# Properties predicted by machine learning for real and hypothetical materials

Task: estimate the ML-DFT-r2SCAN result for the (10-11) facet of TlCa2Ni16 (R3m, #160).
Answer: specific surface energy 1.62 J m-2

Task: estimate the ML-HSE06+SOC result for Ga0.1875In0.8125P/In0.125Al0.625Ga0.25Sb, (001) orientation, at the in-plane lattice constant of InAs0.625P0.375 (remark: this method failed a lab check).
Answer: valence-band edge of the first layer above that of the second layer -0.76 eV